Surrogate-model predictions for materials that may not exist

* Rb6HgSe4 [P63mc], Pt on Se's site: an ML model of the study of a defect (r2SCAN+rVV10, against HSE06's band edges) (remark: further charges may be stable) formation energy of the defect with the Fermi level at mid-gap, under growth conditions that favour it 2.43 eV
* hexagonal La<sub>8</sub>AlCo<sub>15</sub>Mo<sub>2</sub>Pt [P-62m, #189]: ML-r2SCAN meta-GGA ΔH<sub>f</sub> -0.05 eV per atom
* monoclinic Ba<sub>3</sub>Mo<sub>2</sub>As<sub>4</sub> (11-2) [C2/m, #12]: ML-r2SCAN meta-GGA workfunction 3.01 eV
* Mo<sub>3</sub>Ge–β-Ga<sub>2</sub>O<sub>3</sub>(100) interface: ML-r2SCAN with HSE06 band edges (remark: this method failed a lab check) Schottky barrier Φ<sub>n</sub> 0.45 eV
* Bi9Sb21S47 [R3m], neutral S vacancy, S-rich: ML-r2SCAN meta-GGA formation enthalpy 0.77 eV
* monoclinic ReB<sub>3</sub>O<sub>8</sub> [P2<sub>1</sub>, #4]: ML-HSE06 hybrid DFT estimated band gap 4.71 eV
* amorphous SiO<sub>2</sub>–HfO<sub>2</sub> dielectric stack incorporating a layer of Nd–Ti–O with cation fractions of 50% Nd and 50% Ti: ML-r2SCAN meta-GGA (remark: a learned potential made the glass; this method failed a lab check; the HfO2 is largely crystalline) threshold voltage shift -0.301 V
* monoclinic sodium orthoborate (Na<sub>3</sub>BO<sub>3</sub>) [P2<sub>1</sub>/c, #14], vacant boron site (VB): ML-r2SCAN with HSE06 band edges (remark: further charges may be stable) (0/1+) thermodynamic transition level above the valence band edge 1.39 eV
* hexagonal GaAsO<sub>3</sub> [P6<sub>3</sub>22, #182]: ML-r2SCAN meta-GGA high-frequency relative permittivity 3.51
* Co2NbGa [P4/mmm], Co and Ga on each other's sites, charge: 0: ML-r2SCAN meta-GGA close anti-site pair energy 0.82 eV
* monoclinic Y<sub>4</sub>MnFe<sub>7</sub>O<sub>20</sub> [P2<sub>1</sub>/m, #11]: ML-HSE06 hybrid DFT estimated band gap 1.44 eV
* monoclinic CaRuN<sub>3</sub> (11-1) [P2/m, #10]: ML-r2SCAN meta-GGA γ<sub>surf</sub> 0.67 J/m²
* triclinic Bi<sub>6</sub>S [P-1, #2]: ML-r2SCAN meta-GGA estimated band gap 0.00 eV
* tetragonal Rh<sub>2</sub>SiIn [I4/mmm, #139]: ML-r2SCAN meta-GGA estimated band gap 0.00 eV
* junction between AlAs<sub>1−x</sub>Sb<sub>x</sub> (x = 0.5) and InP on In<sub>0.5</sub>Al<sub>0.5</sub>As(001): ML-HSE06 with spin–orbit coupling (remark: this method failed a lab check) conduction band discontinuity ΔE<sub>c</sub> (positive if higher in the second layer) -0.60 eV
* In0.125Ga0.875As0.5Sb0.5/GaAs on GaSb(001): ML-HSE06 with spin–orbit coupling (remark: this method failed a lab check) conduction band discontinuity ΔE<sub>c</sub> (positive if higher in the second layer) -0.20 eV